The following values are all machine-learning estimates of the named functional's results, rather than calculations or measurements. Some random noise has been added.

When the nearest-neighbour pair of Cl occupying one C site and F on a host lattice site in diamond is treated with ML-HSE06, the neutral complex binding energy is about 6.50 eV.
The ML-r2SCAN functional places the relaxed interfacial work of separation for an overlayer of Au(001) on HfO2(-111) (baddeleyite structure) with 8.0 atoms of B per square nanometre at the buried interface (remark: not checked against measurements) at about 1.1 J/m².
In the case of substitutional Te at the boundary between Si(110) and a film of YGe (CrB type) (remark: an idealized interface), the interfacial segregation energy (energy at the preferred interface site, taking the semiconductor interior as zero) from ML-r2SCAN is -2.30 eV.
For a vacancy whose nearest neighbours include one Se and three Be in Ge, the ML-HSE06 vacancy-dopant cluster binding energy (amount by which the neutral cluster lies below all its isolated neutral parts) is 4.4 eV.
Question: For the P_Si substitutional defect at the buried interface of Mo2C (ζ-Fe2N type)-covered SiGe(001) (remark: an idealized interface), what is the interfacial segregation energy (energy at the preferred interface site, taking the semiconductor interior as zero) in ML-r2SCAN? Answer: -1.1 eV.
Note on an interstitial Au atom placed at the Y5Ge3-on-Si(001) interface (remark: an idealized interface): segregation energy (minimum dopant energy over interface sites minus its energy within the semiconductor) with ML-r2SCAN is -4.4 eV.
Question: For a layer of W(110) on a substrate of ZrO2(110) (polar orthorhombic hafnia structure) with N impurities at 8.1e14 cm⁻² sandwiched between them (remark: not checked against measurements), what is the separation energy per unit area (after relaxation, impurity kept on the side that minimizes the energy) in ML-r2SCAN? Answer: about 0.97 J/m2.
Q: What is the ML-HSE06 pairing energy (isolated neutral defects minus neutral pair, positive if bound) for the nearest-neighbour pair of substitutional Ti and Fe on a host lattice site in germanium? A: 1.4 eV.
For a system consisting of Co at a site normally held by Ge immediately neighbouring the B-on-Ge substitution in SiGe, ordered as zinc blende (the real alloy is random) (remark: all defects neutral), the ML-HSE06 pair binding energy is about 0.15 eV.
Method: ML-HSE06; property: binding energy; structure: an adsorbed N atom adjacent to one S atom adsorbed on the sheet in monolayer MoTe2 (remark: all defects neutral); value: 1.4 eV.
With the ML-HSE06 functional, the binding energy (energy released when two neutral defects form a neutral pair) for a pair of adjacent defects in hexagonal La2O3 comprising the Sb-on-La substitution and one C atom in place of a host O atom works out to 3.9 eV.
